Estimates, from a fitted model

Columns: ML-estimated C_11 [GPa]; ML-estimated thermal conductivity k [W/(m K)]; ML-estimated formation enthalpy [eV/at.]
Ce₀.₉₅Ho₀.₀₅ 27.7 8.5 -0.08